ML-HSE06 with spin–orbit coupling gives an InSb0.375P0.625/Ga0.0625Al0.9375Sb heterostructure, strained to AlP (110) (remark: this method failed a lab check) a conduction-band offset (Al0.9375Ga0.0625Sb minus InP0.625Sb0.375) of 0.2 eV.
ML-HSE06 with spin–orbit coupling predicts that InAs0.8125P0.1875/AlAs0.9375P0.0625 on GaAs(001) (remark: this method failed a lab check) has a conduction-band offset (AlAs0.9375P0.0625 minus InAs0.8125P0.1875) of 0.7 eV.
ML-HSE06 with spin–orbit coupling gives a Hg0.25Zn0.625Cd0.125S/Mg0.75Hg0.25S heterostructure, strained to GaAs (001) (remark: this method failed a lab check) a conduction-band offset (Hg0.25Mg0.75S minus Hg0.25Zn0.625Cd0.125S) of 0.3 eV.
ML-HSE06 with spin–orbit coupling predicts that a Ga0.8125In0.1875As/Ga0.6875Al0.3125P heterostructure, strained to In0.375Ga0.625P (001) (remark: this method failed a lab check) has a conduction-band offset (Al0.3125Ga0.6875P minus In0.1875Ga0.8125As) of 0.1 eV.